However they are worded, all statements below give machine-learned estimates of the named method's results, not calculations or measurements. Some random noise has been added.

For reference, the ML-HSE06 total binding energy for a single C2PV defect in Ge (Fd-3m) (remark: all defects neutral) is 1.8 eV.
When the nearest-neighbour pair of a single Mn atom replacing Ge and B substituting for Ge in SiGe, ordered as zinc blende (the real alloy is random) is treated with ML-HSE06, the pair binding energy (neutral charge states, negative if unbound) is 0.5 eV.
Density functional theory with ML-HSE06 puts the pair binding energy (energy of the isolated neutral defects minus that of the neutral pair) for W on the Si sublattice and one Bi atom in place of a host Si atom in adjacent positions in the Si lattice at about 1.58 eV.
The value we adopt for the ML-HSE06 pair binding strength (energy by which the neutral pair lies below its separate neutral constituents) of the nearest-neighbour pair of interstitial Sc and Ni substituting for Si in SiGe (F-43m) is 1.9 eV.
Using ML-HSE06, we find that the pair binding strength (energy by which the neutral pair lies below its separate neutral constituents) for F occupying one Si site directly beside the Ge monovacancy in SiGe is about 1.3 eV.
For the binding energy of the added interstitial of a dopant-vacancy complex of composition Mg3V in Ge (Fd-3m) with W at an interstitial site attached (remark: all defects neutral), ML-HSE06 yields 2.0 eV.
For reference, the ML-HSE06 pair dissociation energy (energy needed to split the neutral pair into isolated neutral defects) for a complex of substitutional Ni on the Si site and Bi substituting for Si at nearest-neighbour separation in silicon is about 1.6 eV.
